Estimates for ideal, clean interfaces

Q: What does ML-predicted r2SCAN+rVV10 give for a film of trirutile ZnSb2O6(100) on cubic SrS(100)?
A: The work of separation is 0.77 J/m^2.